Estimates, from a fitted model

For each compound: ML-estimated atomic volume [Å³ per atom]; ML-estimated bulk modulus [GPa]
Mn5Ga16Ni10, 13.06 133
La2LiCo2PbF17, 13.50 47.4
Cs2ZrPd3S6, 25.4 26.2
yttrium zinc copper selenide (YZnCuSe5), 23.3 49.3
NaInICl3, 31.6 12.7
Sr2TbSbO6, 14.20 143
Ru0.85Pt0.15 intermetallic, 13.80 306
SnTe0.98I0.02, 31.8 37.3
YLa2O4Br, 18.28 77
Bi2AgSe3Br, 26.7 40.7
TeH8C6O3, 10.65 12.8
LiC4O3N2H4Cl, 11.15 14.0
LaAl10Os2 (Cmcm), 17.15 112
GeH4NOF3, 9.30 27.1
DyGe2W4, 16.96 202
Sr4SVO, 27.9 42.2